Approximate values from a learned model for possibly hypothetical materials (not calculations):

copper germanate (311̄) surface (P2/m), from the bulk band edges by ML-r²SCAN+U -> VBM depth below vacuum 7.10 eV
Ir1 Ni5 (211) surface (F4̄3m) by ML-DFT-r2SCAN -> surface energy per unit area 2.44 J/m2
Fe1 Ga4 Ru9 Sn2 Ti2 (Pnma) by ML-DFT-r2SCAN -> heat of formation -0.42 eV per atom
La2 O2 Se1 Te2 Zn2 (I4̄m2) by ML-DFT-HSE06 -> high-frequency dielectric constant 6.73
ZrC(100) contact to 1L-PdS₂ by ML-r²SCAN+rVV10 with HSE06 band edges (remark: this method failed a lab check) -> electron injection barrier 0.53 eV
aluminum orthovanadate (I4̄), Mg_Al by ML-r²SCAN with HSE06 band edges (remark: further charges may be stable) -> transition level ε(0/-1) measured from the VBM 1.75 eV
As3 Ge3 Mg5 P7 (110) surface (Cmc2₁), from the bulk band edges by ML-DFT-r2SCAN -> VBM depth below vacuum 4.99 eV
La4Mg4AgAs8Au3 (P-1) by ML-DFT-HSE06 -> high-frequency dielectric constant 13.8
Ge1 Na2 P2 Sn1 (P3m1) by ML-DFT-HSE06 -> predicted bandgap energy 0.96 eV
Ga1 I7 Se1 (Pc) by ML-HSEsol -> static relative permittivity 9.2
TiSe₂ contact to 1L-PdSe₂ by ML-r²SCAN+rVV10 -> unrelaxed W_sep 0.28 J/m2
Sc₁₈.₆Zr₁₇.₉O₆₃.₆ glass by ML-r²SCAN with HSE06's shift (remark: a learned potential made the glass; this method failed a lab check) -> predicted optical band gap (Tauc) 5.20 eV
interface between SiIr₃ and Si(110) by ML-r²SCAN with HSE06 band edges (remark: this method failed a lab check) -> electron injection barrier 0.68 eV
Ba1 In1 Rh2 (011̄5) surface (R3̄m) by ML-DFT-r2SCAN -> work function 3.10 eV
B2 Lu1 Na3 O6 (P2₁/c) by ML-DFT-r2SCAN (remark: without LO-TO splitting) -> highest-frequency Γ mode without LO–TO splitting 1355 cm⁻¹
KTaO₃/BaZrₓSn₁₋ₓO₃ (x = 0.75) heterojunction, coherently strained to (001)-oriented LaInO₃ by an ML model of a dielectric-dependent hybrid + SOC (remark: this method failed a lab check) -> E_c(BaZr₀.₇₅Sn₀.₂₅O₃) - E_c(KTaO₃) 1.91 eV
Fe3Ni4Ge (I4/mmm), (114) surface by an ML model of the study of adsorption in HSE06 (starting from r²SCAN's structures) -> OH adsorption energy (HSE06) -0.56 eV
interface between LaNi and ZrO₂ by ML-DFT-r2SCAN (remark: a learned potential made the glass) -> rigid work of separation 3.38 J/m2
Cu1 Ir1 Te4 (C2/m) by ML-r²SCAN+rVV10 -> heat of formation -0.18 eV per atom
SrY2O2(OH)4 (C2/c) by ML-DFT-HSE06 -> predicted bandgap energy 5.80 eV
Bi1 La2 Ni1 O6 (P1̄) by ML-r²SCAN+U -> compression modulus 140 GPa
Ge1 Os4 Sn1 Ti2 (201) surface (P4/mmm) by ML-DFT-r2SCAN -> work function 4.28 eV
beryllium arsenide (111) surface (Ia3̄) by ML-DFT-r2SCAN -> VBM depth below vacuum 4.67 eV
AlTa4S8 (P63/mmc) by ML-DFT-HSE06 -> predicted bandgap energy 0.00 eV